A fitted model's guesses (not first-principles results).

ML-r²SCAN run on Mo4 Na4 Rh1 (I4/mmm) finished: avg. Im ε_inter for λ from 800 to 2500 nm = 25
ML-r²SCAN run on As6 Bi3 Li12 Se7 (P4/mmm) finished: avg. Im ε_inter for λ from 800 to 2500 nm = 13
ML-r²SCAN run on Mg6CaGe (P4/mmm) finished: avg. Im ε_inter for λ from 800 to 2500 nm = 45
ML-r²SCAN run on Ti4AgSi7 (I-4m2) finished: avg. Im ε_inter for λ from 800 to 2500 nm = 33
ML-r²SCAN run on BaScNiPt (F-43m) finished: avg. Im ε_inter for λ from 800 to 2500 nm = 24
ML-r²SCAN run on Mg3 Mn2 Pd31 Rh5 Sn3 (C2/m) finished: avg. Im ε_inter for λ from 800 to 2500 nm = 57
ML-r²SCAN run on La2RhIr3As4 (P-4m2) finished: avg. Im ε_inter for λ from 800 to 2500 nm = 26
ML-r²SCAN run on Hf3 Ir1 Ru2 (P4/mmm) finished: avg. Im ε_inter for λ from 800 to 2500 nm = 30
ML-r²SCAN run on Ba1 Ge2 Mg1 Pd1 (I-4m2) finished: avg. Im ε_inter for λ from 800 to 2500 nm = 18
ML-r²SCAN run on ScPd4Sn12 (Im-3) finished: avg. Im ε_inter for λ from 800 to 2500 nm = 60
ML-r2SCAN+rVV10 run on Al9 Bi2 Ca1 Nb2 P4 (Pnc2) finished: avg. Im ε_inter for λ from 800 to 2500 nm = 16
ML-r²SCAN run on Ga3 Gd2 Si1 (Pmm2) finished: avg. Im ε_inter for λ from 800 to 2500 nm = 16